Answer: the room-temperature ML-estimated atomic volume of K<sub>2</sub>UWSb<sub>2</sub>O<sub>12</sub> is 16.11 Å³/atom.